Hg₃RuO₂F₆ (C2/m, no. 12) by ML-r²SCAN+U+rVV10 -> me* 2.5 m0
VNi₂Ga/3C-SiC(001) metal-semiconductor junction by ML-r²SCAN with HSE06 band edges (remark: this method failed a lab check) -> barrier height ΦBn 0.5 eV
strontium vanadium nitride (Sr₂VN₃) (C2/c, no. 15), strontium-site terbium (Tb_{Sr}) by ML-r²SCAN with HSE06 band edges (remark: further charges may be stable; 4f levels left out) -> (+/0) donor level above the valence band 2.4 eV
neodymium ruthenium germanide (NdRuGe) (P4/nmm, no. 129), (112) facet by ML-DFT (r2SCAN) -> work function φ 3.6 eV
Sr3GeO (Pnma), Sb on Ge's site by ML-hybrid DFT (HSE06) (remark: further charges may be stable) -> (+/0) donor level above the valence band 0.7 eV
cubic AuZn(110)/cubic SrO(100) interface by ML-r²SCAN+rVV10 with HSE06 band edges (remark: this method failed a lab check) -> barrier height ΦBn 2.2 eV
zinc molybdenum nitride (ZnMoN₂) (P6₃mc, no. 186), Znᵢ diffusion, path: the easiest by ML-r²SCAN on a learned potential's paths -> migration energy 0.5 eV
tetragonal ZnSiAs₂(110)/δ-Ni₂Si(001) by ML-r²SCAN+rVV10 (remark: this method failed a lab check) -> interface separation energy 2.0 J m-2
C₁₀H₈FeN₄O₂ (P-1, no. 2) by ML-r²SCAN+rVV10 -> estimated VBM–CBM gap 1.7 eV
Zn₁₆V₇GeO₃₂ (C2/m, no. 12), (001) facet by ML-DFT (r2SCAN) -> surface energy per unit area 0.9 J m-2
BaSiO₃ (P2₁2₁2₁, no. 19), silicon-site aluminum (AlSi) by an ML model of the study of a defect (r²SCAN, against HSE06's band edges) (remark: further charges may be stable) -> defect formation energy at mid-gap under the most favorable growth conditions 0.4 eV
PtBi₂/Ge(110) metal-semiconductor junction by ML-r²SCAN with HSE06 band edges (remark: this method failed a lab check) -> barrier height ΦBn 0.7 eV
monoclinic TaON(100)/hexagonal Hf₂S(0001) by ML-r²SCAN+rVV10 (remark: this method failed a lab check) -> interface separation energy 3.8 J m-2
strontium nitride (Sr₃N₂) (Ia-3, no. 206), nitrogen-site antimony (SbN) by ML-hybrid DFT (HSE06) (remark: further charges may be stable) -> (+/0) donor level above the valence band 0.6 eV
Sb12GeO20 (I23), (110) surface, from the bulk band edges by ML-DFT (r2SCAN) -> ionization potential (IP) 5.7 eV
Ra₃Yb₂O₅Te (P4/mmm, no. 123) by ML-hybrid DFT (HSE06) -> high-frequency dielectric constant 4.5
Nb₂LiInBi₂ intermetallic (Ibam, no. 72) by ML-hybrid DFT (HSE06) -> estimated VBM–CBM gap 0.0 eV
Li₂SiSeS₂ (P2₁, no. 4), selenium vacancy (VSe), in the growth regime where the defect forms most readily by ML-r²SCAN with HSE06 band edges (remark: further charges may be stable) -> defect formation energy with EF halfway between the VBM and CBM 1.8 eV
a-Mo₅₉Nb₁₆Al₁₃Ti₁₂ (at.%) by ML-DFT (r2SCAN) (remark: a learned potential made the glass) -> volumetric mass density 8.2 g/cc
lanthanum niobium vanadium carbide (La₅Nb₆V₆C₅) (I4/mmm, no. 139) by ML-DFT (r2SCAN) -> bulk elastic modulus 98 GPa
potassium rubidium lead germanide (K₃RbPb₂Ge₂) (C2, no. 5) by ML-GW (G0W0@r²SCAN) -> estimated VBM–CBM gap 1.3 eV
CaSb2S4 (Pnma) by ML-hybrid DFT (HSE06) -> high-frequency dielectric constant 8
C3Mo on amorphous ZrO2 by ML-DFT (r2SCAN) (remark: a learned potential made the glass) -> unrelaxed work of separation 1.8 J m-2
barium palladium fluoride (BaPdF₄) (I4/mcm, no. 140), (100) facet, from the bulk band edges by ML-hybrid DFT (HSE06) -> ionization potential (IP) 7.5 eV